Estimated by a model fitted to DFT

| Formula | Functional | Remark | Work of separation [J/m²] |
|---|---|---|---|
| MgO (100) [Fm-3m] with a NbC (100) [Fm-3m] overlayer | surrogate r2SCAN+rVV10 | this method failed a lab check: work of separation | 0.63 |
| HfGeTe4 (010) [Cmc21] with a ZrRu (100) [Pm-3m] overlayer | surrogate r2SCAN+rVV10 | this method failed a lab check: work of separation | 2.47 |
| Ge (110) [Fd-3m] with a Pt3Si (10-1) [C2/m] overlayer | surrogate r2SCAN+rVV10 | this method failed a lab check: work of separation | 2.66 |
| ZrRh3 (100) [Pm-3m] with a RuO2 (110) [P42/mnm] overlayer | surrogate r2SCAN+rVV10 | - | 3.53 |
| Pm-3m Pd3Sn(100) on Pm-3m NbIr3(111) | surrogate r2SCAN+rVV10 | - | 4.17 |
| CuAl2 (110) [I4/mcm] with a NdGa2 (0001) [P6/mmm] overlayer | surrogate r2SCAN+rVV10 | - | 2.56 |
| P6/mmm YCu5(0001) on I4/mmm MoSi2(101) | surrogate r2SCAN+rVV10 | - | 3.56 |
| interface between CoAl (110) and Li3PO4 (110) | surrogate r2SCAN+rVV10 | this method failed a lab check: a work of adhesion's change between two substrates | 0.52 |
| I4/mmm MoSi2(101) on Cmcm BaZnOS(110) | surrogate r2SCAN+rVV10 | this method failed a lab check: work of separation | 2 |
| ZnCl2 (100) [Pna21] with an InAs (110) [F-43m] overlayer | surrogate r2SCAN+rVV10 | - | 0.7 |
| I4/mcm Ni2B(101) on I4/m Ga2Te5(100) | surrogate r2SCAN+rVV10 | this method failed a lab check: work of separation | 1.8 |
| YNi2 (100) [Fd-3m] with a Sc3InN (100) [Pm-3m] overlayer | surrogate r2SCAN+rVV10 | - | 2.7 |
| Ca4Bi2O (001) [I4/mmm] with a Pd (111) [Fm-3m] overlayer | surrogate r2SCAN+rVV10 | this method failed a lab check: work of separation | 2.07 |
| Fd-3m YNi2(110) on Fm-3m Au(111) | surrogate r2SCAN+rVV10 | - | 3.27 |
| Fm-3m HoTe(100) on Im-3m Ra(110) | surrogate r2SCAN+rVV10 | - | 0.84 |
| SnO (001) [P4/nmm] with a La4Ti3O12 (10-14) [R-3] overlayer | surrogate r2SCAN+rVV10 | - | 0.38 |
| V3Sb (100) [Pm-3n] with a Mo3Si (100) [Pm-3n] overlayer | surrogate r2SCAN+rVV10 | - | 5.07 |
| Ba3SiO5 (110) [I4/mcm] with a Pt2Ge (10-10) [P-62m] overlayer | surrogate r2SCAN+rVV10 | this method failed a lab check: work of separation | 1.36 |
| Ni3S2 (21-31) [R32] with a Pd20Te7 (11-20) [R-3] overlayer | surrogate r2SCAN+rVV10 | - | 1.44 |
| Bi2Ir2O7 (111) [Fd-3m] with a V2AlC (0001) [P63/mmc] overlayer | surrogate r2SCAN+rVV10 | - | 4.67 |
| Ag2SO4 (011) [Fddd] with an AlInAs2 (100) [P-4m2] [zincblende (110)] overlayer | surrogate r2SCAN+rVV10 | - | 1.58 |
| Fm-3m HfN(100) on I4/mcm Ta2Si(101) | surrogate r2SCAN+rVV10 | - | 3.19 |
| CuTe (001) [Pmmn] with a ThIr5 (10-10) [P6/mmm] overlayer | surrogate r2SCAN+rVV10 | - | 1.99 |
| interface between Pt (111) and V2O5 (001) | surrogate r2SCAN+rVV10 | this method failed a lab check: a work of adhesion's change between two substrates | 0.7 |
| TmIn3 (100) [Pm-3m] with a ZrAl3 (001) [I4/mmm] overlayer | surrogate r2SCAN+rVV10 | - | 2.17 |
| MgF2 (100) [P42/mnm] with a Sb (01-15) [R-3m] overlayer | surrogate r2SCAN+rVV10 | this method failed a lab check: work of separation | 0.17 |
| interface between RuAl (110) and ZnTiO3 (10−14) | surrogate r2SCAN+rVV10 | this method failed a lab check: a work of adhesion's change between two substrates | 1.69 |
| LuMg (110) [Pm-3m] with an YNi2 (110) [Fd-3m] overlayer | surrogate r2SCAN+rVV10 | - | 3.21 |
| Bi2O2Se (103) [I4/mmm] with a SnO (001) [P4/nmm] overlayer | surrogate r2SCAN+rVV10 | - | 0.41 |
| Sr2Si (100) [Pnma] with a W (100) [Im-3m] overlayer | surrogate r2SCAN+rVV10 | this method failed a lab check: work of separation | 1.5 |
| MgTe2 (100) [Pa-3] with a MnS (100) [Fm-3m] overlayer | surrogate r2SCAN+rVV10 | - | 0.47 |
| TaAs (001) [I41md] with a TiSi (210) [Pnma] overlayer | surrogate r2SCAN+rVV10 | - | 4.08 |